Formula, Functional, Result
SrGeTeO6 (0001) [P312] covered by LiCoO2 (10-14) [R-3m], ML-r2SCAN+rVV10 with HSE06 band edges, valence band discontinuity ΔE_v (positive if higher in LiCoO2) 1.14 eV
GaAs (110) [F-43m] covered by ScTaO4 (010) [P2/c], ML-r2SCAN+rVV10 with HSE06 band edges, valence band discontinuity ΔE_v (positive if higher in ScTaO4) -3.61 eV
MnF2 (101) [P42/mnm] covered by Ba2ZnN2 (001) [I4/mmm], ML-r2SCAN+rVV10 with HSE06 band edges, valence band discontinuity ΔE_v (positive if higher in Ba2ZnN2) 2.90 eV
SrGeTeO6 (11-20) [P312] covered by Mg2SiO4 (101) [Pnma], ML-r2SCAN+rVV10 with HSE06 band edges, valence band discontinuity ΔE_v (positive if higher in Mg2SiO4) 0.90 eV
ZnO (0001)A [P63mc] covered by ZrS3 (001) [P21/m], ML-r2SCAN+rVV10 with HSE06 band edges, valence band discontinuity ΔE_v (positive if higher in ZrS3) 0.63 eV
CsAu (110) [Pm-3m] covered by BaTiF6 (11-20) [R-3m], ML-r2SCAN+rVV10 with HSE06 band edges, valence band discontinuity ΔE_v (positive if higher in BaTiF6) -6.33 eV
ScAlN2 (010) [Pmc21] [wurtzite (10-10)] covered by MgAl2C2 (0001) [P-3m1], ML-r2SCAN+rVV10 with HSE06 band edges, valence band discontinuity ΔE_v (positive if higher in MgAl2C2) 1.75 eV
Pnma Sr3SiO(100) on Ibam SiS2(110), ML-r2SCAN+rVV10 with HSE06 band edges, valence band discontinuity ΔE_v (positive if higher in Sr3SiO) 3.46 eV
MgSe (100) [Fm-3m] covered by Cu2CdSnS4 (001) [I-42m], ML-r2SCAN+rVV10 with HSE06 band edges, valence band discontinuity ΔE_v (positive if higher in Cu2CdSnS4) 0.20 eV
"Mg2Ge (110) [Fm-3m] covered by CaF2 (111) [Fm-3m], fit 2", ML-r2SCAN+rVV10 with HSE06 band edges, valence band discontinuity ΔE_v (positive if higher in CaF2) -6.86 eV
NbRuSb (110) [F-43m] covered by BeO (11-20) [P63mc], ML-r2SCAN+rVV10 with HSE06 band edges, valence band discontinuity ΔE_v (positive if higher in BeO) -4.43 eV
InSe (0001) [P-6m2] covered by Ag2SiO3 (010) [P212121], ML-r2SCAN+rVV10 with HSE06 band edges, valence band discontinuity ΔE_v (positive if higher in Ag2SiO3) -0.23 eV